Learned estimates of DFT results for known or invented materials:

Compound, Theory, Remark, Result
amorphous Al47As29Mg24 oxide, ML-r²SCAN, a learned potential made the glass, estimated Eg including tail states 3.7 eV
amorphous Si63Zr29Sr8 oxynitride with 35% N, ML-r²SCAN, a learned potential made the glass, estimated Eg including tail states 2.8 eV
amorphous Si₀.₅₃Mg₀.₃₉Ti₀.₀₈O₁.₂₃N₀.₂₅, ML-HSE, a learned potential made the glass, estimated Eg including tail states 3.7 eV
amorphous Si₀.₇Mg₀.₂₆Ta₀.₀₄O₁.₆₃N₀.₀₉, ML-HSE, a learned potential made the glass, estimated Eg including tail states 4.9 eV
amorphous Ge₉Si₆Sb₂₄Se₆₁ (at.%), ML-HSE, a learned potential made the glass, estimated bandgap energy with band tails omitted 2.2 eV
amorphous Ge₃₄Si₆Te₆₀ (at.%), ML-HSE, a learned potential made the glass, estimated bandgap energy with band tails omitted 1.3 eV
amorphous Ge32As20Si14Se25S9, ML-HSE, a learned potential made the glass, estimated bandgap energy with band tails omitted 1.8 eV
amorphous Si₀.₆₃Y₀.₁₉Mg₀.₁₈O₁.₄₃N₀.₂, ML-r²SCAN, a learned potential made the glass, estimated Eg including tail states 3.9 eV